# Estimates from a network trained on simulations for real and hypothetical materials

ML-HSE06 on a learned potential's paths predicts that zinc vacancy (Va_Zn) diffusion in zinc orthostannate (space group Imma) (ion charge: 2, path: the easiest) has a migration barrier of 0.29 eV.